ML estimates for materials that may not exist (not simulated directly):

Pd [P63/mmc], isolated Ca solute atom / ML-r2SCAN / solution energy relative to the elemental solute -1.89 eV
bcc V, isolated Ta solute atom / ML-r2SCAN / solution energy relative to the elemental solute 0.11 eV
Mn [P4132], isolated Mg solute atom / ML-r2SCAN / solution energy relative to the elemental solute 0.41 eV
face-centered cubic Pt, isolated Fe solute atom / ML-r2SCAN / solution energy relative to the elemental solute -1.36 eV